crystal, symmetry, system, functional, "lattice contribution to the thermal conductivity at room temperature (directional average, single isotope per element, r2SCAN + BTE) [W m-1 K-1]"
Sr4ScTaO8, Cmmm, temperature: 300, ML-r²SCAN, 2.78